{"compound": "Au(001) on top of Ti-terminated Ti₂AlN(0001) (211 MAX structure)", "method": "ML-r2SCAN+rVV10", "remark": "this method failed a lab check", "interfacial cleavage energy [J m-2]": 4.58}